Formula  Symmetry  System  Theory  Remark  Result
orthorhombic Ge1 Li1 Nb1 O5  Pnma  (001)-oriented surface  ML-r²SCAN+rVV10  -  ionization energy 7.11 eV
R-3m Bi2Te3(0001) on R-3m PdCoO2(0001)  -  -  ML-r²SCAN+rVV10  this method failed a lab check  W_sep 2.43 J m⁻²
Al0.55Zr0.26Hf0.14Y0.05OxNy glass (N/(N+O) = 0.08)  -  -  ML-DFT-r2SCAN  a learned potential made the glass  total dielectric constant (electronic + ionic) 14.9
platinum manganese (001)/silver aluminum selenide (101) stack  -  -  ML-r²SCAN+rVV10  this method failed a lab check  W_sep 1.75 J m⁻²